Task: estimate the ML-r2SCAN+rVV10 result for the HfTa<sub>2</sub>O<sub>7</sub> (111) surface [Cm, monoclinic].
Answer: ionization energy 7.15 eV

Q: What does ML-r2SCAN+rVV10 give for B17H10BrNO3 [P-1]?
A: The predicted band-gap energy is 3.16 eV.

Task: estimate the ML-r²SCAN result for the (10-2) surface of BiSc6Se3 [P21/m].
Answer: surface energy per unit area 0.77 J/m²

Q: What does ML-r²SCAN give for the (100) surface of Ta2Ir2SnSi [Pm]?
A: The ionization energy is 4.27 eV.

Q: What does ML-HSE06 give for Li<sub>2</sub>VS(Sb<sub>2</sub>S<sub>7</sub>) [P2<sub>1</sub>/c, monoclinic]?
A: The predicted band-gap energy is 1.72 eV.

Q: What does ML-GW (G0W0@r2SCAN) give for Nd<sub>2</sub>O<sub>2</sub>S [P-3m1, trigonal] (remark: 4f levels left out)?
A: The predicted band-gap energy is 4.62 eV.

Task: estimate the ML-r2SCAN+rVV10 with HSE06 band edges result for the F-43m GaP(110)/P4/nmm ThOTe(001) heterojunction.
Answer: ΔE<sub>v</sub> (GaP relative to ThOTe) -0.18 eV

Q: What does ML-r2SCAN+U and HSE06 give for TmRuO<sub>4</sub> [I4<sub>1</sub>22, tetragonal]?
A: The total (electronic + ionic) dielectric constant is 23.3.